Machine-learning estimates, not calculations

Compound & Symmetry & System & Method & Result \\
\hline
β-Si3N4 & P63/m & Ge on Si's site next to interstitial Mn & ML-HSE06 & binding energy (positive if they attract) (between neutral defects) 0.33 eV \\
monoclinic ZrO2 & P21/c & Ga on Zr's site next to interstitial O & ML-estimated HSE06 & binding energy (positive if they attract) (Ga_Zr(0) + O_i(+2) → Ga_Zr–O_i(+2)) 1.11 eV \\